Estimated by a model fitted to DFT

[ML-HSE06] La2O3 (space group P-3m1), Ta migration by the interstitial mechanism, hexagonal, charge +1: migration barrier = 1.5 eV
[surrogate r²SCAN] fluorite-type calcium fluoride, interstitial bismuth (Bi_i) diffusion, +1 charge state: migration barrier = 1.3 eV
[ML-estimated HSE06] wurtzite zinc oxide, V_Zn-mediated Zr_Zn diffusion, neutral: migration barrier = 1.49 eV
[ML-estimated r²SCAN] rutile germanium dioxide, interstitial platinum (Pt_i) diffusion, +2 charge state: migration barrier = 1.21 eV
[estimated HSE06] rhombohedral yttrium oxyfluoride, interstitial sodium (Na_i) diffusion, +1 charge state: migration barrier = 1.36 eV
[ML-r²SCAN] fcc aluminum, V_Al-mediated Br_Al diffusion: migration barrier = 0.97 eV
[estimated r²SCAN] zircon-type ZrSiO4, interstitial titanium (Ti_i) diffusion, +1 charge state: migration barrier = 0.64 eV
[ML-estimated r²SCAN] zinc-blende gallium phosphide, V_P-mediated N_P diffusion, -1 charge state: migration barrier = 2.69 eV
[ML-estimated r²SCAN] zinc-blende indium phosphide, interstitial aluminum (Al_i) diffusion, +3 charge state: migration barrier = 1.46 eV
[estimated r²SCAN] 4H-silicon carbide, V_Si-mediated Co_Si diffusion, neutral: migration barrier = 4.06 eV
[ML-r²SCAN] zinc-blende ZnTe, interstitial carbon (C_i) diffusion, +2 charge state: migration barrier = 0.69 eV
[ML-r²SCAN] tetragonal zirconia, V_Zr-mediated Sc_Zr diffusion, -5 charge state: migration barrier = 2.96 eV
[estimated r²SCAN] GaSb (space group F-43m), Be migration by the interstitial mechanism, zinc-blende, charge 0: migration barrier = 0.63 eV
[ML-r²SCAN] orthorhombic disilicon dinitride oxide, interstitial tellurium (Te_i) diffusion, neutral: migration barrier = 0.75 eV
[ML-estimated HSE06] ordered zinc-blende In0.5Ga0.5As, interstitial selenium (Se_i) diffusion, +2 charge state: migration barrier = 0.96 eV
[ML-r²SCAN] β-gallium oxide, interstitial yttrium (Y_i) diffusion, +3 charge state: migration barrier = 1.02 eV
[ML-r²SCAN] fcc rhodium, interstitial helium (He_i) diffusion: migration barrier = 0.42 eV
[ML-estimated r²SCAN] wurtzite aluminum nitride, interstitial silver (Ag_i) diffusion, +2 charge state: migration barrier = 1.03 eV
[ML-predicted r²SCAN] rhombohedral lanthanum aluminate, interstitial beryllium (Be_i) diffusion, +2 charge state: migration barrier = 1.3 eV
[surrogate r²SCAN] rock-salt magnesium oxide, interstitial antimony (Sb_i) diffusion, +3 charge state: migration barrier = 2.13 eV
[ML-estimated HSE06] diamond-cubic germanium, interstitial tungsten (W_i) diffusion, +2 charge state: migration barrier = 1.23 eV
[ML-r²SCAN] CoSi2 (space group Fm-3m), La migration by the vacancy mechanism, fluorite-type, on Si's site, paired with a vacancy of Si: migration barrier = 2.5 eV
[surrogate r²SCAN] ZnS (space group F-43m), Si migration by the interstitial mechanism, zinc-blende, charge 0: migration barrier = 0.82 eV
[ML-HSE06] HfZrO4 (space group Pc), Mn migration by the interstitial mechanism, ordered ferroelectric, charge +1: migration barrier = 2.13 eV